{"compound": "CdHfN2(100)", "space_group": "I41/amd", "method": "ML-r2SCAN meta-GGA", "IP [eV]": 3.92}
{"compound": "KBe2InGe2Te12(001)", "space_group": "P1", "method": "ML-r2SCAN meta-GGA", "IP [eV]": 4.72}
{"compound": "CsI2", "space_group": "P21/c", "system": "(100) surface", "method": "ML-r2SCAN+rVV10", "IP [eV]": 5.80}
{"compound": "Ca3Sr2Ge2N6(100)", "space_group": "C2/c", "method": "ML-r2SCAN meta-GGA", "IP [eV]": 2.58}
{"compound": "SnSeS(11-1)", "space_group": "P21/c", "method": "ML-r2SCAN+rVV10", "IP [eV]": 6.23}
{"compound": "CaZn(CN2)2(210)", "space_group": "Pbca", "method": "ML-r2SCAN+rVV10", "IP [eV]": 5.65}
{"compound": "Ho2VO4(PO4)", "space_group": "I-4m2", "system": "(101) slab", "method": "ML-r2SCAN meta-GGA", "remark": "4f levels left out", "IP [eV]": 6.18}
{"compound": "Ca2AlNbO6", "space_group": "R-3", "system": "(11-23) surface", "method": "ML-r2SCAN meta-GGA", "IP [eV]": 6.26}
{"compound": "Be13C5N2(110)", "space_group": "Pnnm", "method": "ML-r2SCAN meta-GGA", "IP [eV]": 3.56}
{"compound": "AgCu2SbS4(100)", "space_group": "I-4", "method": "ML-r2SCAN meta-GGA", "IP [eV]": 5.27}
{"compound": "ScAl2Ga2FeN6(001)", "space_group": "P21", "method": "ML-r2SCAN meta-GGA", "IP [eV]": 4.84}
{"compound": "Ag2ZnSiSe4(001)", "space_group": "I-42m", "method": "ML-r2SCAN meta-GGA", "IP [eV]": 4.93}
{"compound": "Pt31GeS32(102)", "space_group": "Amm2", "method": "ML-r2SCAN meta-GGA", "IP [eV]": 5.58}
{"compound": "Cd3ZnO4", "space_group": "Pmn21", "system": "(110) surface", "method": "ML-r2SCAN+rVV10", "IP [eV]": 5.81}
{"compound": "BaY2TiN4(010)", "space_group": "Cmcm", "method": "ML-r2SCAN meta-GGA", "IP [eV]": 2.18}
{"compound": "SrBi2Si3O9(TeO3)", "space_group": "P213", "system": "(100) slab", "method": "ML-r2SCAN meta-GGA", "IP [eV]": 6.21}